According to ML-DFT-PBEsol, NbBe2 (space group I4/mmm) has a bulk modulus of 151 GPa.
According to ML-DFT-r2SCAN, ordered Sc0.125Al0.875N (space group Pm) (remark: without LO-TO splitting) has a top optical phonon of 788 cm⁻¹.
At the ML-DFT-r2SCAN level, ordered SrPt3Ge0.5Si0.5 (space group C2/m) shows a bulk modulus of 129 GPa.
According to ML-DFT-r2SCAN, Sb3Se2Br5 (space group Pnnm) has a predicted band gap of 1.91 eV.